Estimates, from a fitted model

Columns: ML-estimated C_11 [GPa]; ML-estimated bulk modulus [GPa]; ML-estimated modulus of rigidity [GPa]; ML-estimated formation enthalpy [eV/atom]
Cr₀.₂₆V₀.₇₄ (No. 229), 271 174 48.2 -0.03
Ge₃P₄ (No. 176), 96 53 30.8 -0.08
Fe0.89Ni0.11, 195 146 68 -0.01
NdO₂, 234 156 64 -3.24
Pd0.9Pt0.1, 255 206 53 -0.03
B₃Mo₅ (No. 140), 549 306 170 -0.39
YSi3, 147 91 53 -0.43
FNdTe, 131 75 38.5 -2.85